| Compound | Theory | ρ_mass [g/cm³] |
|---|---|---|
| amorphous Te68Sr20Ta12 oxide | an ML model of a learned potential | 5.03 |
| amorphous (GeO2)0.883(Y2O3)0.117 | an ML model of a learned potential | 3.82 |
| amorphous Ga69Sc31 oxynitride with 35% N | an ML model of a learned potential | 4.29 |
| amorphous (Al2O3)0.45(La2O3)0.385(SiO2)0.165 | an ML model of a learned potential | 4.51 |
| amorphous As24Si10Se66 | an ML model of a learned potential | 3.85 |
| amorphous Al46Y32Si22 oxide | an ML model of a learned potential | 3.59 |
| amorphous Ga13Ge31Se17S39 (at.%) | an ML model of a learned potential | 3.81 |
| amorphous Bi24As57Se19 (at.%) | an ML model of a learned potential | 5.23 |
| amorphous (SiO2)0.81(Al2O3)0.149(La2O3)0.042 | an ML model of a learned potential | 2.61 |
| amorphous Ge9Si7As20Se64 (at.%) | an ML model of a learned potential | 3.87 |
| amorphous Sc9Sb91 (at.%) | an ML model of a learned potential | 5.56 |
| amorphous Ge22As8S63Te7 | an ML model of a learned potential | 2.79 |
| amorphous (Al2O3)0.579(Y2O3)0.175(SiO2)0.246 | an ML model of a learned potential | 3.35 |
| amorphous Si0.83Sc0.17O1.039N0.584 | an ML model of a learned potential | 2.77 |
| amorphous Y48Ta33As19 oxide | an ML model of a learned potential | 5.81 |
| amorphous Mg39Sc33Si28 oxynitride with 17% N | an ML model of a learned potential | 3.19 |
| amorphous Si0.56La0.39Y0.05O0.946N0.556 | an ML model of a learned potential | 4.58 |
| amorphous Ga15Ge5Se80 (at.%) | an ML model of a learned potential | 4.27 |
| amorphous Ga9Ge17As20Se54 (at.%) | an ML model of a learned potential | 4.41 |
| amorphous Si0.63Al0.37O1.146N0.446 | an ML model of a learned potential | 2.68 |
| amorphous Si0.63Ti0.37O1.607N0.262 | an ML model of a learned potential | 2.86 |
| amorphous La57Si43 oxynitride with 12% N | an ML model of a learned potential | 4.99 |
| amorphous Si8As44Te15Se33 (at.%) | an ML model of a learned potential | 4.30 |
| amorphous Ti54S46 oxynitride with 9% N | an ML model of a learned potential | 3.56 |